Estimates, from a fitted model

Columns: ML-estimated enthalpy of formation [eV/atom]; ML-estimated bulk modulus [GPa]; ML-estimated polycrystalline shear modulus [gigapascals]; ML-estimated volume per atom [Å^3]
SiClF7 | -2.00 11.4 7.8 14.5
Cr3B2H15 | 0.03 29.4 20.1 7.4
FeBaO2 | -2.25 89 40.8 16.1
Li3Hg2 | -0.36 33.1 13.9 18.1
V8Pt | -0.24 196 76 13.8
Ca2Ag | -0.23 29.6 12.1 32
Ni3W4As2O19 | -1.85 128 59 11.3
Co0.2Ni0.8As2.92 | -0.21 114 62 17.2
Rb9CeTe6 | -1.28 15.4 7.1 46
Sb2Tb3 | -1.19 70 36.3 28
LaClSe | -2.50 62 30.1 26
Cu4Se3O11 | -0.86 46.8 29.9 12.7
TbCuSbO (#166) | -1.79 94 33.0 18.0
Na2PdO3 | -1.25 97 52 11.1
Na2MoH2O5 | -1.79 30.5 16.8 12.8
LiNO2 | -1.00 25.7 14.8 11.1
Mg2Se3O8 | -1.68 50 32.4 13.4
BrInS (#156) | -0.90 22.1 12.7 27
Mg5P3H | -0.70 56 37.0 18.7
Lu5Sn3 (P63/mcm) | -0.75 71 46.3 26
BaSO3 | -2.48 52 24.6 16.1
GaTa2 | -0.26 193 97 16.8
HfCdO3 | -2.83 168 69 12.7
Ba9Si2B6O22 | -3.17 74 30.8 14.9
MnSn (#221) | -0.09 61 40.5 18.8
TiH0.3F1.2 (#225) | -2.43 95 47.7 11.0
Zn4Mo9O22 | -1.96 167 68 11.2
NiH2 (#166) | 0.01 140 60 5.9
PrZn5 | -0.35 77 44.7 18.0
Co2.78Al0.22O4 | -1.49 222 81 9.3
NdCl2.25Br0.75 | -2.60 37.1 16.5 27
NaH2IO | -1.20 16.0 7.4 18.9